Machine-learning estimates, not calculations

Compound & Theory & Remark & Work of separation [J/m²] \\
\hline
LaRh₂(111) grown on K₂Se(111) & ML-predicted r²SCAN+rVV10 & this method failed a lab check: work of separation & 1.03 \\
In(101) grown on TlBiTe₂(0001) & ML-predicted r²SCAN+rVV10 & this method failed a lab check: work of separation & 0.53 \\
InP(111)B grown on La₂O₂S(0001) & ML-predicted r²SCAN+rVV10 & - & 0.74 \\
Fddd TiSi2(010) on R-3c Zr3O(0001) & ML-predicted r²SCAN+rVV10 & - & 3.74 \\
TiTe₂(0001) grown on Sb₂S₃(100) & ML-predicted r²SCAN+rVV10 & this method failed a lab check: work of separation & 0.21 \\
Ni₃Se₂(101̄1) grown on V₃S(110) & ML-predicted r²SCAN+rVV10 & - & 2.13 \\
Hf(0001) grown on In(101) & ML-predicted r²SCAN+rVV10 & - & 2.78 \\
Au(100) grown on Sr₃SnO(110) & ML-predicted r²SCAN+rVV10 & - & 1.8 \\
Ir₄Si₅(001) grown on CuAlS₂(103) & ML-predicted r²SCAN+rVV10 & this method failed a lab check: work of separation & 1.42 \\
W(110)/TaB(111) & ML-predicted r²SCAN+rVV10 & this method has passed no lab check, and failed one on pairs that react & 5.32 \\
ScNi₂(110) grown on Nb₃B₄(001) & ML-predicted r²SCAN+rVV10 & - & 4.99 \\
BaAu₂O₄(101) grown on Y₂Si₂O₇(110) & ML-predicted r²SCAN+rVV10 & - & 1.04 \\
Pm-3m SrHg(111) on I4/mcm Ta5Si3(101) & ML-predicted r²SCAN+rVV10 & - & 2.08 \\
Nb₂AlC(0001) grown on TiRe(100) & ML-predicted r²SCAN+rVV10 & - & 5.68 \\
P6/mmm FeSn(0001) on P63/mmc Ti3AlC2(0001) & ML-predicted r²SCAN+rVV10 & - & 4.08 \\
P42/mnm TaO2(100) on F-43m CdSe(111)A & ML-predicted r²SCAN+rVV10 & this method failed a lab check: work of separation & 1.07 \\